# Learned estimates of DFT results for possibly hypothetical materials (not simulated directly)

| crystal | theory | remark | ε(0) |
|---|---|---|---|
| titanium hafnium aluminum oxide glass (Hf/(Ti+Hf+Al) = 0.34, Al/(Ti+Hf+Al) = 0.31) | ML-DFT (r2SCAN) | a learned potential made the glass | 18.3 |
| ZrLaON glass (30.4 at.% Zr, 6.7 at.% La, 47.2 at.% O and 15.7 at.% N) | ML-DFT (r2SCAN) | a learned potential made the glass | 26.9 |
| amorphous Si48Ca38Ti14 oxide | ML-DFT (r2SCAN) | a learned potential made the glass | 9.3 |
| HfMgGeON glass (24.2 at.% Hf, 14.8 at.% Mg, 5.8 at.% Ge, 15.4 at.% O and 39.7 at.% N) | ML-DFT (r2SCAN) | a learned potential made the glass | 19.8 |